compound  theory  remark  conduction band offset (InAs relative to Al0.8125Ga0.1875P) [eV]
AlGaP (Al content 81.25%)/InAs heterostructure, strained to InAs (001)  ML-HSE06 + SOC  this method failed a lab check  -0.47